Machine-learning estimates for real and hypothetical materials (not calculations)

[ML-r2SCAN+rVV10] Sb4Sn3 (R-3m): average linear thermal expansion coefficient at room temperature = 12 ×10⁻⁶ K⁻¹